Machine-learning estimates, not calculations

{"formula": "Pd (100)/Hf3Si2 (111)", "xc": "surrogate r2SCAN+rVV10", "interface separation energy [J m⁻²]": 4.95}
{"formula": "Fe3O4 (111)/cubic La (111)", "xc": "surrogate r2SCAN+rVV10", "interface separation energy [J m⁻²]": 2.7}
{"formula": "P6/mmm ZrB2(11-20) on Pnnm CrB4(101)", "xc": "surrogate r2SCAN+rVV10", "interface separation energy [J m⁻²]": 4.26}
{"formula": "CrB (111)/Pb (100)", "xc": "surrogate r2SCAN+rVV10", "interface separation energy [J m⁻²]": 1.72}
{"formula": "V (100)/BaNbO3 (100)", "xc": "surrogate r2SCAN+rVV10", "interface separation energy [J m⁻²]": 4.21}
{"formula": "TiIr3 (110)/PbO (100)", "xc": "surrogate r2SCAN+rVV10", "remark": "this method failed a lab check: work of separation", "interface separation energy [J m⁻²]": 1.34}
{"formula": "Ce (001)/pseudobrookite-structured Ta3N5 (110)", "xc": "surrogate r2SCAN+rVV10", "remark": "this method failed its lab check", "work of interfacial separation per unit area [J m⁻²]": 2.47}
{"formula": "KrF2 (112)/ZnO2H2 (001)", "xc": "surrogate r2SCAN+rVV10", "interface separation energy [J m⁻²]": 0.61}
{"formula": "BaAg5 (10-10)/LaGa2 (0001)", "xc": "surrogate r2SCAN+rVV10", "interface separation energy [J m⁻²]": 1.91}
{"formula": "CaZn2P2 (0001)/rhombohedral LaAlO3 (10-11)", "xc": "surrogate r2SCAN+rVV10", "interface separation energy [J m⁻²]": 0.85}
{"formula": "C2/m Pt3Si(11-1) on Pm-3m SmRh(110)", "xc": "surrogate r2SCAN+rVV10", "interface separation energy [J m⁻²]": 3.3}
{"formula": "Li (110)/Mo-terminated A15-structured Mo3Si (110)", "xc": "surrogate r2SCAN+rVV10", "remark": "this method has passed no lab check, and failed one on pairs that react", "work of interfacial separation per unit area [J m⁻²]": 2.39}
{"formula": "I-4 ZnAl2Te4(100) on P4/nmm BaHfN2(001)", "xc": "surrogate r2SCAN+rVV10", "interface separation energy [J m⁻²]": 0.45}
{"formula": "tetragonal MoO2 (101)/MoC (11-20)", "xc": "surrogate r2SCAN+rVV10", "interface separation energy [J m⁻²]": 3.65}
{"formula": "R-3 CaPtF6(01-12) on R-3m LiCoO2(0001)", "xc": "surrogate r2SCAN+rVV10", "interface separation energy [J m⁻²]": 1.23}
{"formula": "Fe (110)/BaO-terminated cubic perovskite-structured BaZrO3 (001)", "xc": "surrogate r2SCAN+rVV10", "remark": "this method failed a lab check: a work of adhesion's change between two substrates", "work of interfacial separation per unit area [J m⁻²]": 1.16}